| Compound | Symmetry | Functional | Best-axis ρλ [×10⁻¹⁶ Ω m²] |
|---|---|---|---|
| SrBiO$_{3}$ | Imma, orthorhombic | ML-r²SCAN | 23.2 |
| Mg$_{8}$CuAu$_{2}$ | C2/m, monoclinic | ML-r²SCAN | 11.4 |
| YRu$_{6}$As$_{4}$ | P$\bar{6}$m2, hexagonal | ML-r²SCAN | 12.6 |
| Sr$_{8}$Fe$_{2}$O | C2/m, monoclinic | ML-r2SCAN+rVV10 | 43.0 |
| Co$_{2}$MnIn | P4/mmm, tetragonal | ML-r²SCAN | 13.1 |
| MgTiAl$_{2}$ | P4/mmm, tetragonal | ML-r²SCAN | 18.9 |
| ScRhCuAu | I$\bar{4}$m2, tetragonal | ML-r²SCAN | 11.6 |
| Ca$_{2}$Ag$_{3}$InAl$_{4}$ | P$\bar{4}$m2, tetragonal | ML-r²SCAN | 11.1 |
| Ti$_{2}$CuP$_{2}$ | P6$_{3}$/mmc, hexagonal | ML-r²SCAN | 17.0 |
| Sn$_{5}$PdGa$_{4}$ | Pbcn, orthorhombic | ML-r²SCAN | 15.1 |
| Zr$_{8}$MgAl$_{2}$ | C2/m, monoclinic | ML-r²SCAN | 18.9 |
| ScMnB$_{2}$ | P6$_{3}$/mmc, hexagonal | ML-r²SCAN | 21.1 |
| Ti$_{2}$Pd$_{3}$Au$_{3}$ | R32, rhombohedral | ML-r²SCAN | 16.5 |
| V$_{2}$Mg$_{4}$ZnSi | P4/mmm, tetragonal | ML-r²SCAN | 24.3 |
| ThPd$_{5}$ | P6/mmm, hexagonal | ML-r²SCAN | 10.4 |
| Sr2Ru2Cu3B4 | Fmmm | ML-r²SCAN | 16.1 |